Estimated by a model fitted to DFT

- ZnTe (F-43m), +1 state of Sn in interstitial configuration, zinc-blende: ML-predicted r2SCAN migration barrier 0.87 eV
- CaF2, 0 state of Sn_int, fluorite-type: ML-predicted r2SCAN migration barrier 0.97 eV
- InGaZnO4, Ta atom at an interstitial site in the +3 charge state, ordered crystalline: surrogate HSE06 migration barrier 1.58 eV
- In2O3 (Ia-3), Ga migration by the interstitial mechanism, bixbyite, charge +3: ML-predicted HSE06 migration barrier 1.02 eV
- GaN, Ru interstitial with charge +3, wurtzite: estimated HSE06 long-range migration barrier 2.1 eV
- ZnS, interstitial Br atom with charge +1, zinc-blende: estimated r2SCAN migration enthalpy 0.65 eV
- TiN, Sr_Ti bound to a nearest-neighbour Ti vacancy, rock-salt: ML-r2SCAN kinetic barrier to long-range diffusion 3.87 eV
- rutile SnO2, diffusing Ti interstitials in charge state +2: ML-predicted r2SCAN hopping barrier for long-range diffusion 1.08 eV
- NiSi, vacancy-assisted C on Si sites (with V_Si), orthorhombic: ML-predicted r2SCAN kinetic barrier to long-range diffusion 1.21 eV
- Ge (Fd-3m), vacancy-mediated Si diffusion, diamond-cubic, on Ge's site, paired with a vacancy of Ge, charge -2: ML-predicted HSE06 migration energy 1.2 eV
- rhombohedral YOF, 0 state of Te in interstitial configuration: estimated HSE06 migration barrier 1.31 eV
- AlAs, Si on the Al site paired with a Al vacancy [-2], zinc-blende: ML-predicted r2SCAN hopping barrier for long-range diffusion 2.38 eV